Machine-learning estimates, not calculations

Formula; Theory; Remark; Work of separation W_sep [J/m²]
I4/mcm Zr2Ni(110)/R-3m RbYS2(10-14) junction; estimated r2SCAN+rVV10; this method failed a lab check: work of separation; 1.32
Pm-3m HfRu(110)/Fddd BaAu2P4(001) junction; estimated r2SCAN+rVV10; this method failed a lab check: work of separation; 3.18
Fm-3m Ir(111)/C2/m TaSb2(10-1) junction; estimated r2SCAN+rVV10; -; 2.67
Fm-3m ZrC(100) on I4/mcm Cr5B3(001); estimated r2SCAN+rVV10; -; 4.38
I4/mmm Na2HgO2(001)/Fd-3m Si(100) junction; estimated r2SCAN+rVV10; -; 0.85
Cmcm ScGe(001)/Pnnm FeP2(010) junction; estimated r2SCAN+rVV10; this method failed a lab check: work of separation; 2.1
P63/mmc Tb(0001)/Pnma ThS2(001) junction; estimated r2SCAN+rVV10; this method failed a lab check: work of separation; 2.38
Cmcm ZrSi(001)/P63/mmc Pm(0001) junction; estimated r2SCAN+rVV10; -; 2.47
Pnma NiGe(011)/P6/mmm YSi2(11-20) junction; estimated r2SCAN+rVV10; -; 1.71
P-6m2 ZrTe(10-10)/P-6m2 MoC(10-10) junction; estimated r2SCAN+rVV10; -; 0.65
P63/mmc Nb2AlC(10-10) on P42/mnm SnO2(100); estimated r2SCAN+rVV10; this method failed a lab check: work of separation; 2.24
Fm-3m Pt(111)/P63/mmc Na3P(10-10) junction; estimated r2SCAN+rVV10; this method failed a lab check: work of separation; 1.91